Values estimated by a neural network for known or invented materials.

AgYCaSe₂S in Cmcm, #63
functional: ML-r2SCAN
integrated IR intensity (strongest peak): 501 km/mol

La₂Sr₃O₆ in I4/mmm, #139
functional: ML-r2SCAN
integrated IR intensity (strongest peak): 3066 km/mol

MnCaN₃ in C2/m, #12
functional: ML-r2SCAN and HSE06
integrated IR intensity (strongest peak): 3062 km/mol

åkermanite-type CuSr₂Si₂O₇
functional: ML-r2SCAN and HSE06
integrated IR intensity (strongest peak): 2013 km/mol

Ba2F3I in P-3m1
functional: ML-r2SCAN
integrated IR intensity (strongest peak): 648 km/mol

Ni₃O₉S₂ in P2₁/m, #11
functional: ML-r2SCAN
integrated IR intensity (strongest peak): 1405 km/mol

Ba4HfN4 in P-1
functional: ML-r2SCAN+rVV10 and r2SCAN
integrated IR intensity (strongest peak): 2102 km/mol

GaLuTeO₆ in P3̄1c, #163
functional: ML-r2SCAN
integrated IR intensity (strongest peak): 1990 km/mol

Sn₂Sb₂O₇ in C2/m, #12
functional: ML-r2SCAN
integrated IR intensity (strongest peak): 2086 km/mol

ScYLa₂Ba₄O₁₂ in C2/m, #12
functional: ML-r2SCAN
integrated IR intensity (strongest peak): 2573 km/mol

PdTa₂ZrSr₂O₁₁ in Amm2, #38
functional: ML-r2SCAN
integrated IR intensity (strongest peak): 3846 km/mol

Na2PtC2 in P-3m1
functional: ML-r2SCAN
integrated IR intensity (strongest peak): 277 km/mol